Surrogate-model predictions

When a film of LiO(0001) on CaAl$_4$O$_7$(100) is calculated with ML-predicted r2SCAN+rVV10, the separation work is 1.17 J m-2.
When a film of PdHg(101) on BaPd(010) is calculated with ML-predicted r2SCAN+rVV10, the separation work is 1.49 J m-2.
We ran ML-predicted r2SCAN+rVV10 on a film of Sm(0001) on YH$_2$(110) and found that its separation work is 1.77 J m-2.
We ran ML-predicted r2SCAN+rVV10 on a film of LaS(100) on MgPd(100) and found that its separation work is 2.1 J m-2.
We ran ML-predicted r2SCAN+rVV10 on P4/mmm TiAl(101) on I41/amd MoB(001) and found that its separation work is 4.34 J m-2.
When a film of Sr$_2$Si(100) on Pb$_3$O$_4$(100) is calculated with ML-predicted r2SCAN+rVV10, the separation work is 1.73 J m-2.
We ran ML-predicted r2SCAN+rVV10 on a film of Mo$_2$B(101) on ZrMo$_2$(110) and found that its separation work is 6.01 J m-2.
When Im-3m W(100) on P63/mmc Zn(10-10) is calculated with ML-predicted r2SCAN+rVV10, the separation work is 3.65 J m-2.